Estimates, from a fitted model

ML-estimated Debye characteristic temperature [K]
NB6O12 | 466
TmIn2 intermetallic | 207
Sn0.96Pb0.04 intermetallic | 190
tetragonal lanthanum platinum germanide (LaPt1.06Ge0.94) [I41md] | 222
hexagonal DyFe4Ge6H2 [P6/mmm] | 428
palladium chloride (PdCl) | 171
yttrium holmium carbide (Y1.94Ho0.06C) | 303
tetragonal Ti5AlPt4 intermetallic [P42/m] | 284
orthorhombic cadmium nickel bismuth oxide (CdNiBi2O5) [Immm] | 262
Ca5LaO6 | 555
LaP12Ir4 | 439
orthorhombic ytterbium cadmium silicide (YbCdSi) [Pnma] | 248
Nb5Mo4 | 358
barium cadmium antimonide (Ba2CdSb2) | 181
ErOs2 intermetallic | 270
Ti2IrS | 340